Compound  Symmetry  Case  Method  Remark  Result
rhombohedral KPrS2 (0001)/tetragonal Zr3GeO8 (001) heterostructure  -  -  ML-r2SCAN+rVV10 with HSE06 band edges  4f levels left out  valence offset (film less substrate) 4.84 eV
SrZr0.5Ti0.5O3/K0.5Na0.5NbO3 on SrTiO3(001)  -  -  an ML model of a dielectric-dependent hybrid + spin-orbit coupling  this method failed a lab check  hole barrier from the first layer into the second -0.18 eV
In0.5625Al0.125Ga0.3125P/In0.4375Ga0.5625As0.75Sb0.25 on InP(001)  -  -  ML-HSE06 + spin-orbit coupling  this method failed a lab check  hole barrier from the first layer into the second -0.65 eV
SnMoSe5  P3  (10-11) surface  ML-r2SCAN meta-GGA  -  ionization potential 5.43 eV
Be2HgSeTe2 (11-20) surface  P3m1  -  ML-r2SCAN+rVV10  -  ionization potential 5.37 eV
Al4IrReCa2  Amm2  -  ML-r2SCAN meta-GGA  -  plasma frequency 3.70 eV
Sr2ZnTeS5  Cmc21  -  ML-r2SCAN meta-GGA  without LO-TO splitting  highest zone-center phonon 343 cm-1
cubic BaO (100)/orthorhombic Bi2S3 (100) heterostructure  -  -  ML-r2SCAN+rVV10 with HSE06 band edges  -  valence offset (film less substrate) 0.63 eV